A fitted model's guesses (not first-principles results).

When In₂PbF₈ in C2/m is calculated with ML-hybrid DFT (HSE06), the electronic polarisability is 12.6 Å³ per formula unit.
When PdMgBaO₃ in C2/m is calculated with ML-hybrid DFT (HSE06), the electronic polarisability is 11.4 Å³ per formula unit.
When NbLaS₄ in P2/c is calculated with ML-hybrid DFT (HSE06), the electronic polarisability is 23.9 Å³ per formula unit.
When SnCr₂CuO₆ in R3 is calculated with ML-hybrid DFT (HSE06), the electronic polarisability is 14.3 Å³ per formula unit.
When Zr₂Hf₄Y₄Ac₂O₂₁ in P3m1 is calculated with ML-hybrid DFT (HSE06), the electronic polarisability is 52.0 Å³ per formula unit.
We ran ML-DFT (r2SCAN) on NbCa₂O₃Sb in Cmc2₁ and found that its electronic polarisability is 21.2 Å³ per formula unit.
When AlIn3Ga2N6 in P-1 is calculated with ML-DFT (r2SCAN), the electronic polarisability is 24.1 Å³ per formula unit.
When FeVSb₄O₁₄ in P1 is calculated with ML-hybrid DFT (HSE06), the electronic polarisability is 31.9 Å³ per formula unit.
We ran ML-DFT (r2SCAN) on SnPO₄F in Pnma and found that its electronic polarisability is 8.1 Å³ per formula unit.
When NbCrRa₂O₆ in P2₁ is calculated with ML-hybrid DFT (HSE06), the electronic polarisability is 19.0 Å³ per formula unit.
When SrBaSiSe₄ in P2₁/m is calculated with ML-hybrid DFT (HSE06), the electronic polarisability is 26.8 Å³ per formula unit.
We ran ML-hybrid DFT (HSE06) on WCaBa₂O₆ in C2/m and found that its electronic polarisability is 17.7 Å³ per formula unit.
We ran ML-DFT (r2SCAN) on Zr₃La₄O₁₂ in P1 and found that its electronic polarisability is 34.8 Å³ per formula unit.
When MgZn3Te4 in Amm2 is calculated with ML-hybrid DFT (HSE06), the electronic polarisability is 36.6 Å³ per formula unit.
When La3Tl2Cd3Ag3P10 in P41 is calculated with ML-DFT (r2SCAN), the electronic polarisability is 77 Å³ per formula unit.
We ran ML-hybrid DFT (HSE06) on Li₂Bi₂Se₃O₉F₂ in Cm and found that its electronic polarisability is 26.8 Å³ per formula unit.
We ran ML-r²SCAN and HSE06 on NiCu₃Sr₄F₁₆ in Cmc2₁ and found that its electronic polarisability is 23.1 Å³ per formula unit.
We ran ML-hybrid DFT (HSE06) on Sn2ScTaO6 in Fm-3m and found that its electronic polarisability is 20.0 Å³ per formula unit.
We ran ML-DFT (r2SCAN) on Zn₂MoO₇Se in P2₁ and found that its electronic polarisability is 16.4 Å³ per formula unit.
When Cu6MoWO12 in R3 is calculated with ML-r²SCAN and HSE06, the electronic polarisability is 30.3 Å³ per formula unit.
When YLaRb₂S₄ in C2 is calculated with ML-hybrid DFT (HSE06), the electronic polarisability is 27.7 Å³ per formula unit.
When CrIn₂CoO₆ in R3 is calculated with ML-r²SCAN+U and HSE06, the electronic polarisability is 14.7 Å³ per formula unit.
We ran ML-DFT (r2SCAN) on ScRbSi₂O₆ in C2/c and found that its electronic polarisability is 12.1 Å³ per formula unit.
We ran ML-hybrid DFT (HSE06) on Al2CdHg2Te5S in P-1 and found that its electronic polarisability is 56.1 Å³ per formula unit.